However they are worded, all statements below give machine-learned estimates of the named method's results, not calculations or measurements. Some random noise has been added.

In this work, the neutral binding energy (referenced to the two isolated neutral defects, positive if pairing is favoured) for a defect pair in quartz-type GeO2 with the Zr-on-Ge substitution next to Sn occupying one Ge site at the estimated HSE06 level is 0.3 eV.
With exchange and correlation described by estimated HSE06, the binding energy (neutral pair relative to its separate neutral parts, positive if bound) for S at an interstitial site paired with As at a site normally held by Zn at nearest-neighbour distance in InGaZnO4 (P2/m) is 2.2 eV.
For the nearest-neighbour pair of a single Co interstitial and substitutional Pd on the La site in LaAlO3, estimated HSE06 gives the pair stabilization energy (energy saved by combining two neutral defects into a neutral complex) as about 2.86 eV.
The neutral binding energy (referenced to the two isolated neutral defects, positive if pairing is favoured) that estimated HSE06 assigns to As substituting for Si adjacent to the Zr_i defect in α-quartz SiO2 is 4.8 eV.
When Ag on the Al sublattice in the first coordination shell of the Al monovacancy in zinc-blende AlAs is treated with estimated HSE06, the binding energy (cost of moving the two defects far apart, all species neutral) is 0.29 eV.
We report the estimated HSE06 neutral-pair binding energy for substitutional As on the Cu site adjacent to an extra Pd atom between lattice sites in Cu2O as 2.4 eV.
We consider the nearest-neighbour configuration of Ni occupying one La site and the Ni_La substitutional defect in La2O3 (P-3m1), for which the estimated HSE06 pair binding energy (energy of the isolated neutral defects minus that of the neutral pair) is about 0.22 eV.
For the S-on-Se substitution and a single Ag adatom side by side in monolayer MoSe2, the pair binding strength (energy by which the neutral pair lies below its separate neutral constituents) expected from estimated HSE06 is about 0.4 eV.
According to estimated HSE06, the neutral-state binding energy for a pair of adjacent defects in quartz-type GeO2 comprising a single W interstitial and Ni at a site normally held by Ge equals about 6.77 eV.
The entry for a defect pair in fluorite CeO2 with P on the O sublattice next to a single Te atom replacing O records the estimated HSE06 binding energy (cost of moving the two defects far apart, all species neutral) as 1.7 eV.
